# Predictions of a model fitted to DFT for materials that may not exist (not simulated directly)

[ML-DFT-PBEsol] SrMg4Pt (Pmma, No. 51): resistivity at 300 K = 18 μΩ cm
[ML-DFT-PBEsol] SrCa2Mg2 (P-6m2, No. 187): energy of formation = 0.0 eV per atom
[ML-hybrid DFT (HSE06)] CuCr3S5 (C2/m, No. 12), (100) surface, from the bulk band edges: ionization potential = 5.9 eV
[ML-DFT (r2SCAN)] Sc4AgZn2Ga (R-3m, No. 166): plasma frequency = 3.7 eV